Machine-learning estimates, not calculations

compound & functional & remark & ideal work of separation [J/m^2] \\
\hline
film of Pd (001) on FeB-type ZrSi (210) & ML-r2SCAN+rVV10 & this method has passed no lab check, and failed one on pairs that react & 4.41 \\
LuMg (100)/RbBr (100) interface & ML-r2SCAN+rVV10 & this method failed a lab check: work of separation & 0.32 \\
Fm-3m Al(100) on Fm-3m Pd(111) & ML-r2SCAN+rVV10 & - & 4.75 \\
CaBr$_2$ (010)/KSnAs (10$\bar{1}$0) interface & ML-r2SCAN+rVV10 & - & 0.36 \\
LaNi$_2$ (111)/TiB$_2$ (10$\bar{1}$1) interface & ML-r2SCAN+rVV10 & - & 2.74 \\
YPt$_2$ (100)/Bi$_2$TeO$_6$ (010) interface & ML-r2SCAN+rVV10 & this method failed a lab check: work of separation & 3.43 \\
Pnma HfSi(001) on P42/mnm Ti2N(111) & ML-r2SCAN+rVV10 & - & 3.17 \\
Cmcm ZrSi2(001) on P4/mmm MnIr(112) & ML-r2SCAN+rVV10 & - & 3.58 \\
Pd$_4$Se (110)/Hf (0001) interface & ML-r2SCAN+rVV10 & - & 5.19 \\
film of Cu (111) on litharge-type PbO (001) & ML-r2SCAN+rVV10 & this method failed a lab check: a work of adhesion's change between two substrates & 0.77 \\
P-421c Pd4S(110) on I-4 ZnAl2Se4(100) & ML-r2SCAN+rVV10 & this method failed a lab check: work of separation & 1.25 \\
Ag (110)/PdHg (111) interface & ML-r2SCAN+rVV10 & - & 2.35 \\